ML-r²SCAN+rVV10 with HSE06 band edges predicts that cubic Li2S(111) with a hexagonal InN(10-10) overlayer has a valence offset (film less substrate) of 0.73 eV.
ML-r²SCAN+rVV10 with HSE06 band edges predicts that P21 Te2O5(001) on F-43m SiC(110) has a valence offset (film less substrate) of -1.25 eV.
ML-r²SCAN+rVV10 with HSE06 band edges predicts that monoclinic Y2MoO6(110) with a cubic CaS(100) overlayer has a valence offset (film less substrate) of 1.70 eV.
ML-r²SCAN+rVV10 with HSE06 band edges predicts that orthorhombic Zn2SnO4(100) [spinel (110)] with a monoclinic LaNbO4(110) overlayer has a valence offset (film less substrate) of -0.45 eV.
ML-r²SCAN+rVV10 with HSE06 band edges gives Imma Ca3GeO(001) on Ibam SiS2(010) a valence offset (film less substrate) of 3.58 eV.
ML-r²SCAN+rVV10 with HSE06 band edges predicts that cubic GaAs(110) with a monoclinic PbTi3O7(001) overlayer, coincidence cell 3 has a valence offset (film less substrate) of -2.05 eV.
ML-r²SCAN+rVV10 with HSE06 band edges gives Pnma GeSe(001) on Pnma YScO3(001), fit 2 a valence offset (film less substrate) of 2.54 eV.
ML-r²SCAN+rVV10 with HSE06 band edges predicts that cubic Mg2Ge(111) with a rhombohedral RbLaSe2(0001) overlayer has a valence offset (film less substrate) of -1.02 eV.